Approximate values from a learned model for materials that may not exist (not first-principles results).

Compound & Space group & Method & Shear elastic modulus [GPa] \\
\hline
orthorhombic Sc$_3$Lu$_8$SiTe$_{10}$O$_2$ & No. 35 & ML-PBEsol & 34.8 \\